Estimates for ideal, clean interfaces

Within estimated r2SCAN+rVV10, a ScNi2 (100)/WN (0001) stack is found to have a work of separation of 5 J/m².

Within estimated r2SCAN+rVV10, a ScTe (10-10)/Ga2Te5 (100) stack (remark: this method failed a lab check: work of separation) is found to have a work of separation of 0.3 J/m².

a LaH2 (111)/TiSi2 (021) [Cmcm] stack was studied in estimated r2SCAN+rVV10, where its work of separation equals 2.1 J/m².

Ce (111) on a TiO2-terminated BaTiO3 (001) substrate was studied in estimated r2SCAN+rVV10 (remark: this method failed a lab check: a work of adhesion's change between two substrates), where its work of separation equals 2.9 J/m².

Within estimated r2SCAN+rVV10, Pnma Ni2Si(101) on Fm-3m PbF2(111) (remark: this method failed a lab check: work of separation) is found to have a work of separation of 1 J/m².

a CsAu (110)/MgSc2S4 (110) stack was studied in estimated r2SCAN+rVV10, where its work of separation equals 0.8 J/m².

Within estimated r2SCAN+rVV10, a V3Sn (111)/tetragonal ZrO2 (101) stack (remark: this method failed a lab check: work of separation) is found to have a work of separation of 2.2 J/m².

Within estimated r2SCAN+rVV10, Pm-3n V3Si(100) on I41/amd ScVO4(110) (remark: this method failed a lab check: work of separation) is found to have a work of separation of 2.3 J/m².

Within estimated r2SCAN+rVV10, Au (001) on a LiGaO2 (100) substrate (remark: this method failed a lab check: a work of adhesion's change between two substrates) is found to have a work of separation of 1.4 J/m².

Within estimated r2SCAN+rVV10, a BaO (100)/HfSe3 (101) stack is found to have a work of separation of 0.4 J/m².

P4/mmm MnPt(101) on Fm-3m CoSi2(110) was studied in estimated r2SCAN+rVV10, where its work of separation equals 3.5 J/m².

a MgB2 (0001)/Hf2Ge (112) stack was studied in estimated r2SCAN+rVV10, where its work of separation equals 5 J/m².